Rough figures, taken from calculations and perturbed at random.

Modelling the Si0.5Ge0.5/Ge(001) heterojunction with an interfacial Ge or Si atom replaced by Zn (1.55×10¹⁴ atoms/cm²) (remark: the alloy is an ordered stand-in) with approximate r2SCAN, one finds that the solute segregation energy ΔE_seg referenced to a bulk-like site in Ge is 0.0 eV.
For a system consisting of Cd in place of Ga at the interface of InAs on GaSb(001) (1.33×10¹⁴ per cm²), the approximate r2SCAN segregation energy from bulk GaSb is -0.05 eV.
This section concerns F_i at the In0.5Al0.5P/In0.5Ga0.5P(001) heterointerface (0.78×10¹⁴ atoms/cm²), whose segregation energy from bulk In0.5Al0.5P in approximate r2SCAN is 0.0 eV.
Entry for Sn in place of Al, Ga or In at the interface of In0.5Al0.5As on In0.5Ga0.5As(001) (1.44×10¹⁴ per cm²): approximate HSE06 segregation energy from bulk In0.5Al0.5As = 0.0 eV.
For Be in place of Al or Ga at the interface of AlAs on GaAs(001) (0.78×10¹⁴ per cm²), we find the approximate r2SCAN segregation energy from bulk AlAs to be about -0.25 eV.
For the segregation energy from bulk InP for As- or P-site C at the In0.5Ga0.5As-on-InP(001) interface (0.72×10¹⁴ atoms/cm²), the approximate r2SCAN value is about -0.25 eV.
In the case of the Al0.5Ga0.5As/GaAs(001) heterojunction with an interfacial O_As defect (0.78×10¹⁴ atoms/cm²), the segregation energy from bulk Al0.5Ga0.5As from approximate r2SCAN is about 0.00 eV.
The approximate r2SCAN data give the segregation energy from bulk Si0.5Ge0.5 for Be replacing Ge or Si at the interface between Si0.5Ge0.5 and the Si(110) substrate (0.6×10¹⁴ atoms/cm²) (remark: the alloy is an ordered stand-in) as about 0.04 eV.
For reference, the approximate HSE06 segregation energy from bulk In0.25Ga0.75As for N in place of As at the interface of In0.25Ga0.75As on GaAs(001) (1.56×10¹⁴ per cm²) is about 0.0 eV.
Approximate r2SCAN puts the segregation energy from bulk GaAs for the Al0.25Ga0.75As/GaAs(001) heterojunction with an interfacial C_As defect (1.56×10¹⁴ atoms/cm²) at about -0.13 eV.
The approximate HSE06 segregation energy from bulk GaAs for Ga- or In-site Si at the In0.25Ga0.75As-on-GaAs(001) interface (1.56×10¹⁴ atoms/cm²) is about -0.1 eV.
Approximate r2SCAN | the Si0.5Ge0.5/Ge(001) interface containing Cu interstitials (1.55×10¹⁴ atoms/cm²) (remark: another sort of site lies lower; the alloy is an ordered stand-in) | segregation energy from bulk Si0.5Ge0.5 | about 0.0 eV
